Machine-learning estimates, not calculations

Formula & Space group & Case & Functional & Remark & Result \\
\hline
monoclinic gallium sesquioxide & - & oxygen self-interstitial neighboring gallium-site beryllium & ML-estimated hybrid DFT (HSE06) & shallow levels aren't counted & ε(+1/0) − E$_v$ 1.02 eV \\
4H-SiC & P63mc & Ge on C's site next to interstitial Cr & ML-predicted hybrid DFT (HSE06) & shallow levels aren't counted & ε(+2/+1) − E$_v$ 1.22 eV \\
cubic Y2O3 & Ia-3 & Fe on Y's site next to Sn on Y's site & ML-estimated hybrid DFT (HSE06) & shallow levels aren't counted & ε(+3/+2) − E$_v$ 0.28 eV \\
monoclinic HfO2 & P21/c & C on Hf's site next to interstitial Na & ML-predicted hybrid DFT (HSE06) & shallow levels aren't counted & ε(+3/+2) − E$_v$ 0.15 eV \\
diamond cubic Si & Fd-3m & P on Si's site next to interstitial Cu & estimated hybrid DFT (HSE06) & shallow levels aren't counted & ε(+1/0) − E$_v$ 0.74 eV \\
bixbyite diindium trioxide & - & copper interstitial defect neighboring oxygen on the indium site & ML-estimated hybrid DFT (HSE06) & shallow levels aren't counted & ε(+1/0) − E$_v$ 2.02 eV \\
CaF2 & Fm-3m & Sb on Ca's site next to interstitial Na & estimated hybrid DFT (HSE06) & shallow levels aren't counted & ε(0/−2) − E$_v$ 8.06 eV \\
w-aluminium nitride & - & aluminum-site zinc neighboring aluminum-site zinc & ML-predicted hybrid DFT (HSE06) & shallow levels aren't counted & ε(0/−1) − E$_v$ 0.81 eV \\
wurtzite beryllium monoxide & - & fluorine interstitial defect neighboring beryllium-site tungsten & ML-estimated hybrid DFT (HSE06) & shallow levels aren't counted & ε(−3/−5) − E$_v$ 8.84 eV \\
alpha-aluminum(III) oxide & - & oxygen-site tellurium neighboring aluminum-site lithium & ML-hybrid DFT (HSE06) & shallow levels aren't counted & ε(+4/+3) − E$_v$ 0.99 eV \\
β-trisilicon tetranitride & - & iron interstitial defect neighboring a missing silicon atom & ML-estimated hybrid DFT (HSE06) & shallow levels aren't counted & ε(+2/0) − E$_v$ 0.68 eV \\
A-lanthanum sesquioxide & - & nickel interstitial defect neighboring the lanthanum self-interstitial & estimated hybrid DFT (HSE06) & shallow levels aren't counted & ε(+4/+3) − E$_v$ 2.32 eV \\
rhombohedral perovskite lanthanum aluminium oxide & - & aluminum-site strontium neighboring lanthanum-site indium & ML-estimated hybrid DFT (HSE06) & shallow levels aren't counted & ε(+3/+2) − E$_v$ 0.05 eV \\
quartz-type germanium(IV) oxide & - & germanium-site carbon neighboring germanium-site boron & surrogate hybrid DFT (HSE06) & shallow levels aren't counted & ε(+2/+1) − E$_v$ 0.16 eV \\
hafnon (hafnium(IV) silicate) & - & hafnium-site lanthanum neighboring hafnium-site boron & ML-hybrid DFT (HSE06) & shallow levels aren't counted & ε(+1/0) − E$_v$ 0.41 eV \\
zinc-blende SiGe & - & silicon-site scandium neighboring silicon-site palladium, ordered alloy & estimated hybrid DFT (HSE06) & shallow levels aren't counted & ε(0/−1) − E$_v$ 0.35 eV \\
cubic BAs & F-43m & K on B's site next to interstitial B & estimated hybrid DFT (HSE06) & shallow levels aren't counted & ε(+1/0) − E$_v$ 0.55 eV \\
zinc-blende gallium monoarsenide & - & gallium-site tin neighboring gallium-site silver & surrogate hybrid DFT (HSE06) & shallow levels aren't counted & ε(+1/0) − E$_v$ 0 eV \\
monoclinic indium gallium zinc oxide & P2/m, #10 & missing gallium atom neighboring indium-site barium, ordered alloy & surrogate hybrid DFT (HSE06) & shallow levels aren't counted & ε(−3/−4) − E$_v$ 2.2 eV \\
rutile tin(IV) oxide & - & tin-site antimony neighboring oxygen-site carbon & ML-hybrid DFT (HSE06) & shallow levels aren't counted & ε(+7/+5) − E$_v$ 0.51 eV \\
cubic cadmium(II) telluride & - & cadmium-site titanium neighboring cadmium-site silver & estimated hybrid DFT (HSE06) & shallow levels aren't counted & ε(0/−1) − E$_v$ 1.14 eV \\
h-boron nitride & - & boron-site tantalum neighboring boron-site tin & ML-hybrid DFT (HSE06) & shallow levels aren't counted & ε(+3/+2) − E$_v$ 1.22 eV \\
alpha-quartz silicon(IV) oxide & - & hydrogen interstitial defect neighboring silicon-site strontium & ML-predicted hybrid DFT (HSE06) & shallow levels aren't counted & ε(+1/0) − E$_v$ 1.59 eV \\
wurtzite zinc monoxide & P6$_3$mc, #186 & zinc-site copper neighboring zinc-site silver & ML-predicted hybrid DFT (HSE06) & shallow levels aren't counted & ε(+1/0) − E$_v$ 0.27 eV \\